Surrogate-model predictions

We ran ML-estimated HSE06 on S substituting for C as a nearest neighbour of La on the Si sublattice in beta-SiC (remark: shallow levels aren't counted) and found that its +2/+1 ionization level above the VBM is 0.2 eV.
When one Na atom in place of a host Hf atom immediately neighbouring the S-on-O substitution in monoclinic HfO2 is calculated with estimated HSE06 (remark: shallow levels aren't counted), the transition level above valence band (+5/+3) is 1.15 eV.
When Sb_int(+5) in ZrO2 (P42/nmc) (tetragonal) is calculated with ML-estimated r2SCAN, the rate-limiting migration barrier is 2.86 eV.
When Be on Al's site next to Be on Al's site in α-Al2O3 (R-3c) is calculated with ML-estimated HSE06, the binding energy of the pair in charge state -2 is -0.5 eV.